{"formula": "amorphous SiO2/HfO2 with a mixed-oxide dipole layer (50% Ca, 50% Sn, 3.6×10¹⁴ cations/cm²)", "xc": "ML-r2SCAN", "remark": "a learned potential made the glass; this method failed a lab check; the HfO2 is largely crystalline", "threshold shift [V]": -0.47}
{"formula": "body-centered tetragonal In(110)/cubic La2O3(110) stack", "xc": "ML-r2SCAN+rVV10 with HSE06 band edges", "remark": "this method failed a lab check", "electron barrier [eV]": 1.5}
{"formula": "B14Ca6O42TcZr7(12-32) surface", "sg": "R-3", "xc": "an ML model of the study of adsorption in HSE06 (starting from r2SCAN's structures)", "adsorption energy of H2O by HSE06 [eV]": -1.0}
{"formula": "ordered Sn0.5Si0.5", "sg": "P-3m1", "xc": "ML-r2SCAN", "predicted band gap [eV]": 0.0}
{"formula": "amorphous In0.5Dy0.5O1.29N0.14 on GaN", "xc": "ML-r2SCAN with hybrid band edges", "remark": "a learned potential made the glass; this method failed a lab check; 4f levels left out", "electron barrier [eV]": -0.6}
{"formula": "strontium silver tin sulfide SrAg2SnS4", "sg": "P3121", "case": "Si_i, optimal growth conditions for forming the defect", "xc": "ML-r2SCAN with HSE06 band edges", "remark": "further charges may be stable", "formation energy with Fermi level in mid gap [eV]": 3.2}
{"formula": "niobium vanadium germanide Nb6V8Ge", "sg": "Amm2", "xc": "ML-r2SCAN, quasi-harmonic to first order", "mean linear thermal expansion at 300 K by r2SCAN [10⁻⁶/K]": 7}
{"formula": "amorphous Zr85Ti9Ta6 oxide", "xc": "ML-r2SCAN", "remark": "a learned potential made the glass", "static dielectric constant": 24}